Within ML-r2SCAN with HSE06's shift, GeTeSe glass (atomic ratio Ge:Te:Se = 56:18:26) (remark: a learned potential made the glass; this method failed a lab check) is found to have a predicted optical band gap (Tauc) of 0.47 eV.

Within ML-r2SCAN with HSE06's shift, Si–B–O–N glass (26.8 at.% Si, 12.6 at.% B, 36.3 at.% O and 24.2 at.% N) (remark: a learned potential made the glass; this method failed a lab check) is found to have a predicted optical band gap (Tauc) of 5.26 eV.

Hf$_{15.9}$Y$_{11.5}$Na$_{7.1}$Al$_{5.2}$O$_{60.3}$ glass was studied in ML-r2SCAN with HSE06's shift (remark: a learned potential made the glass; this method failed a lab check), where its predicted optical band gap (Tauc) equals 5.51 eV.

GaSeS glass (atomic ratio Ga:Se:S = 7:75:18) was studied in ML-r2SCAN with HSE06's shift (remark: a learned potential made the glass; this method failed a lab check), where its predicted optical band gap (Tauc) equals 1.47 eV.

GeSeS glass (atomic ratio Ge:Se:S = 26:28:46) was studied in ML-r2SCAN with HSE06's shift (remark: a learned potential made the glass; this method failed a lab check), where its predicted optical band gap (Tauc) equals 2.10 eV.

Within ML-r2SCAN with HSE06's shift, PTeSe glass (atomic ratio P:Te:Se = 12:33:55) (remark: a learned potential made the glass; this method failed a lab check) is found to have a predicted optical band gap (Tauc) of 0.90 eV.

Within ML-r2SCAN with HSE06's shift, GeAsSbTe glass (atomic ratio Ge:As:Sb:Te = 15:31:19:35) (remark: a learned potential made the glass; this method failed a lab check) is found to have a predicted optical band gap (Tauc) of 0.53 eV.

Nb$_{20}$Hf$_{8.5}$Al$_{1.8}$O$_{69.7}$ glass was studied in ML-r2SCAN with HSE06's shift (remark: a learned potential made the glass; this method failed a lab check), where its predicted optical band gap (Tauc) equals 4.26 eV.

Within ML-r2SCAN with HSE06's shift, W$_{13.1}$Hf$_{7}$Al$_{4.9}$Nb$_{4.1}$O$_{70.9}$ glass (remark: a learned potential made the glass; this method failed a lab check) is found to have a predicted optical band gap (Tauc) of 4.20 eV.

Within ML-r2SCAN with HSE06's shift, amorphous Si53Y31K16 oxide (remark: a learned potential made the glass; this method failed a lab check) is found to have a predicted optical band gap (Tauc) of 6.29 eV.

Within ML-r2SCAN with HSE06's shift, amorphous W69Ge31 oxide (remark: a learned potential made the glass; this method failed a lab check) is found to have a predicted optical band gap (Tauc) of 4.17 eV.

Ti$_{22.7}$Sc$_{12.8}$O$_{64.5}$ glass was studied in ML-r2SCAN with HSE06's shift (remark: a learned potential made the glass; this method failed a lab check), where its predicted optical band gap (Tauc) equals 4.19 eV.